ordered GeTe0.75Se0.25 in P2/c
functional: ML-r²SCAN
clamped-ion permittivity ε∞ computed with the r2SCAN functional: 31.7

ordered Mg1.5Hg0.5Sc3TiS8 in R-3m
functional: ML-r²SCAN
clamped-ion permittivity ε∞ computed with the r2SCAN functional: 7.05

ZnGaPTe in P2_1/c
functional: ML-r²SCAN
clamped-ion permittivity ε∞ computed with the r2SCAN functional: 9.1

Ca6ScAl(GaO3)6 in R-3
functional: ML-r2SCANh
high-frequency relative permittivity: 3.22

PrNd3B4O12 in P-1
functional: ML-HSE
high-frequency relative permittivity: 3.35

ordered NaAlTe0.5S1.5 in C2
functional: ML-HSE
high-frequency relative permittivity: 4.08

BiInTeS2 in P21/m
functional: ML-HSE
high-frequency relative permittivity: 10.3

Ca3Ga2P4 in Pnma
functional: ML-HSE
high-frequency relative permittivity: 8.5

Li4MnCl6F in C2/c
functional: ML-r2SCAN+U and HSE06
high-frequency relative permittivity: 3.07

CaBe2N2 in P-3m1
functional: ML-r2SCANh
high-frequency relative permittivity: 4.79

Fr2LiTaO4 in Pm-3n
functional: ML-PBE0
high-frequency relative permittivity: 2.73

LiBTeO5 in P-1
functional: ML-r²SCAN
high-frequency relative permittivity: 3.53

ordered Mg2Cu2Sn0.5Ge0.5S5 in I4
functional: ML-r²SCAN
clamped-ion permittivity ε∞ computed with the r2SCAN functional: 7.60

Ag2SeO4 in I-42m
functional: ML-HSE
high-frequency relative permittivity: 3.21

ThTi6Pb2O18 in P42/mnm
functional: ML-r²SCAN
high-frequency relative permittivity: 6.48

FeAsO4 in Cmcm
functional: ML-HSE06, on the structure from r2SCAN+U
electronic contribution to the relative permittivity at the HSE06 level: 3.96

Si4H6O6Zn in P21/c
functional: ML-r2SCAN and r2SCAN+rVV10
high-frequency relative permittivity: 2.46

Ba2Zr3O8 in P-1
functional: ML-HSE
high-frequency relative permittivity: 3.55

Sr5Co2Ge3N8 in P-1
functional: ML-HSE
high-frequency relative permittivity: 5.66

Li2Ni6O7 in R-3m
functional: ML-r2SCAN+U and HSE06
high-frequency relative permittivity: 4.51

BaTeO4 in I41/a
functional: ML-HSE
high-frequency relative permittivity: 2.98

SrBSbO5 in P3121
functional: ML-r²SCAN
high-frequency relative permittivity: 3.22

CaEr2MgI2O4 in P-1
functional: ML-r²SCAN
clamped-ion permittivity ε∞ computed with the r2SCAN functional: 3.91

RbNbO3 in Cc
functional: ML-r²SCAN
high-frequency relative permittivity: 4.36